These calculated values have been blurred a little, so none is exact.

As for InAlP (In content 62.5%)/GaAs, strained to GaAs (110), the electron barrier from the first layer into the second with approximate HSE06 with spin–orbit coupling comes out at -0.37 eV.
Evaluating the top of the highest hop in which the guest moves for Sn migration by the vacancy mechanism in ZnSe (F-43m, zinc-blende, on Zn's site, paired with a vacancy of Zn, charge 0) with approximate r2SCAN meta-GGA gives 1.40 eV.
Note on substitutional Mg on Ge or Si sites at the Si0.5Ge0.5/Ge(001) interface (1.55 x 10^14 cm^-2) (remark: the alloy is an ordered stand-in): energy relative to the main interface site (in place of Ge, in the second atomic layer of Ge) with approximate r2SCAN meta-GGA is 0.1 eV.
For C-site O complexed with a Si vacancy defect in 4H-silicon carbide (No. 186) (remark: v_Si can rearrange into a lower defect), we find the approximate HSE06 hybrid DFT binding energy (positive if they attract) (between neutral defects) to be about 5.17 eV.
Turning to InP/In0.0625Ga0.9375As0.75Sb0.25, strained to InP (001), the approximate HSE06 with spin–orbit coupling electron barrier from the first layer into the second amounts to -0.2 eV.
System: Y-site Si complexed with an O vacancy defect in bixbyite yttrium oxide; functional: approximate HSE06 hybrid DFT; binding energy (positive if they attract) (between neutral defects): about 0.8 eV.
Within approximate r2SCAN meta-GGA, the free energy of segregation to grain boundaries for Se solute in Au at 850 K comes to -0.51 eV.
As for Ru solute in W at 700 K, the segregation energy at the deepest site with approximate r2SCAN meta-GGA comes out at -1.77 eV.
Modelling a CdBr2/In2Se3-tet van der Waals heterostructure (remark: this method failed a lab check: barrier for holes) with approximate r²SCAN+rVV10 with HSE06 band edges, one finds that the hole barrier from the lower sheet into the upper is 2.76 eV.
For Tl in place of Ge or Si at the interface of Ge on Si(110) (1.59×10¹⁴ per cm²), the approximate r2SCAN meta-GGA partition energy (inside Ge less inside Si) is -0.3 eV.
The table lists the approximate dielectric-dependent hybrid with spin–orbit coupling hole barrier from the first layer into the second for β-(Al0.25Ga0.75)2O3/β-(Al0.375Ga0.625)2O3, strained to β-Al0.5Ga1.5O3 (010) (remark: this method failed a lab check: barrier for holes) as 0.23 eV.
Approximate r2SCAN meta-GGA | Cr_i migration in titanium dioxide (No. 141, anatase, 3+ charge state, unpaired electrons: 3) | migration barrier (in all three dimensions) | about 1.7 eV
If approximate r²SCAN (VASP, relaxed) is used for the Sn-for-Si substitution at plane 4, site 1 (4-fold coordinated by Si) in a-Mo0.33Si0.67-on-Si contact sample 3, the resulting shift of the electron barrier is about -0.1 eV.
Entry for Hf-site Mg complexed with Hf-site Y in baddeleyite-type hafnium oxide: approximate HSE06 hybrid DFT metastable transition level below conduction band (-1/-2) = about 3.49 eV.
Method: approximate PBE0; property: binding energy (positive if they attract) (Sr_La(-1) + v_O(+1) → Sr_La–v_O(0)); structure: La-site Sr complexed with an O vacancy defect in A-type lanthanum oxide; value: about 0.3 eV.
System: sulfur substituted for germanium or silicon at the interface of Si0.75Ge0.25 grown on Si(001) (1.69 x 10^14 cm^-2) (remark: the alloy is an ordered stand-in); functional: approximate r2SCAN meta-GGA; segregation energy (from the interior of Si0.75Ge0.25): about -0.02 eV.
The value we adopt for the approximate r2SCAN meta-GGA transition level above valence band (+2/+1) of Hf-site Ti complexed with an O vacancy defect in zircon-type hafnium silicate is 2.38 eV.
Approximate HSE06 hybrid DFT puts the migration barrier (within the (0 0 1) plane) for Cu migration by the interstitial mechanism in BN (P63/mmc, hexagonal, charge 0, unpaired electrons: 1) at about 0.13 eV.
